Machine-learning estimates, not calculations

ML-predicted HSE06 predicts that the Ca_Hf-Na_Hf complex in monoclinic HfO2 (remark: shallow levels aren't counted) has a ε(-1/-3) referenced to the valence band edge of 1.55 eV. surrogate HSE06 gives Li substituting for Si and one N atom in place of a host O atom on neighbouring sites in α-quartz SiO2 (remark: shallow levels aren't counted) a transition level for +1/0 relative to the VBM of 2.01 eV. surrogate HSE06 gives the nearest-neighbour configuration of a single Sb atom replacing Ga and N at an interstitial site in wurtzite GaN (space group P63mc) (remark: shallow levels aren't counted) a position of the +3/+2 level above the VBM of 0.51 eV. surrogate HSE06 predicts that Ba on C's site next to a vacancy of C in 3C-SiC (space group F-43m) (remark: shallow levels aren't counted) has a ε(0/-1) − E_V of 1.99 eV.